# Learned estimates of DFT results for materials that may not exist (not first-principles results)

ML-r2SCAN+rVV10 run on NaCl-type InTe(100)/hexagonal WSe2(0001) (remark: this method failed a lab check) finished: work of separation = 0.3 J m-2
ML-r2SCAN+rVV10 run on I41/amd In2S3(001) on P-3m1 SrZn2P2(0001) (remark: this method failed a lab check) finished: work of separation = 0.8 J m-2
ML-r2SCAN+rVV10 run on wolframite-type ZnWO4(010)/4H SiC(0001)A (remark: this method failed a lab check) finished: work of separation = 2.5 J m-2
ML-r2SCAN+rVV10 run on P63/mmc Ho(10-10) on P213 RuSi(100) (remark: this method failed a lab check) finished: work of separation = 3.7 J m-2
ML-r2SCAN+rVV10 run on trigonal GeO2(10-10)/tetragonal Zn3P2(100), fit 2 (remark: this method failed a lab check) finished: work of separation = 1.8 J m-2
ML-r2SCAN+rVV10 run on face-centered cubic Al(100)/cubic LiBr(100) (remark: this method failed a lab check) finished: work of separation = 0.3 J m-2
ML-r2SCAN+rVV10 run on trigonal BaMg2P2(10-11)/rhombohedral MgPSe3(0001) (remark: this method failed a lab check) finished: work of separation = 0.3 J m-2
ML-r2SCAN+rVV10 run on face-centered cubic Rh(111)/trigonal CaZn2P2(10-11) (remark: this method failed a lab check) finished: work of separation = 2.2 J m-2
ML-r2SCAN+rVV10 run on I-4 Cu2ZnSnSe4(100) on C2/m As2Te3(001) (remark: this method failed a lab check) finished: work of separation = 0.3 J m-2
ML-r2SCAN+rVV10 run on rock-salt ThGe(100)/HfO2(011) (Pbca), fit 2 (remark: this method failed a lab check) finished: work of separation = 1.5 J m-2
ML-r2SCAN+rVV10 run on cubic LaMg(100)/cubic BP(100) (remark: this method failed a lab check) finished: work of separation = 3.2 J m-2
ML-r2SCAN+rVV10 run on cubic CoAl(110)/t-ZrO2(100), fit 2 (remark: this method failed a lab check) finished: work of separation = 1.4 J m-2
ML-r2SCAN+rVV10 run on bct In(110)/orthorhombic GdAlO3(110) (remark: this method failed a lab check) finished: work of separation = 0.8 J m-2
ML-r2SCAN+rVV10 run on hexagonal MgTe(11-20)/monoclinic MnPS3(001) (remark: this method failed a lab check) finished: work of separation = 0.2 J m-2
ML-r2SCAN+rVV10 run on orthorhombic CrB(010)/orthorhombic perovskite BaTiO3(100) (remark: this method failed a lab check) finished: work of separation = 3.0 J m-2
ML-r2SCAN+rVV10 run on Pm-3m TmTl(110) on C2/m BiS2(10-1) (remark: this method failed a lab check) finished: work of separation = 2.5 J m-2
ML-r2SCAN+rVV10 run on C15 PrPt2(100)/rosiaite-type PbSb2O6(10-12) (remark: this method failed a lab check) finished: work of separation = 3.2 J m-2
ML-r2SCAN+rVV10 run on monoclinic Nb2Se(001)/CsCl-type TiRe(110) (remark: this method failed a lab check) finished: work of separation = 2.7 J m-2
ML-r2SCAN+rVV10 run on cubic PbSe(111)/B1 MgO(100) (remark: this method failed a lab check) finished: work of separation = 0.3 J m-2
ML-r2SCAN+rVV10 run on P63/mmc VP(10-10) on P63mc BeO(10-10) (remark: this method failed a lab check) finished: work of separation = 0.4 J m-2
ML-r2SCAN+rVV10 run on orthorhombic Bi2GeO5(110)/cubic YNiBi(110) (remark: this method failed a lab check) finished: work of separation = 1.7 J m-2
ML-r2SCAN+rVV10 run on t-ZrO2(001)/tetragonal ZnSnAs2(110) (remark: this method failed a lab check) finished: work of separation = 0.7 J m-2
ML-r2SCAN+rVV10 run on Fm-3m NiSi2(110) on P21/c La2SiO5(100) (remark: this method failed a lab check) finished: work of separation = 0.9 J m-2
ML-r2SCAN+rVV10 run on orthorhombic Y4C5(010)/rhombohedral BaTiO3(11-20) (remark: this method failed a lab check) finished: work of separation = 1.9 J m-2